Surrogate-model predictions

P6<sub>3</sub>/m Nb<sub>3</sub>Se<sub>4</sub>(10-10) on a Pm-3n Mo<sub>3</sub>Si(100) substrate
functional: ML-predicted r2SCAN+rVV10
separation work: 2.3 J m⁻²

film of AgMg(110) on zircon-structured ZrSiO<sub>4</sub>(100)
functional: ML-predicted r2SCAN+rVV10
remark: this method failed a lab check: a work of adhesion's change between two substrates
ideal work of separation (W<sub>sep</sub>): 0.9 J m⁻²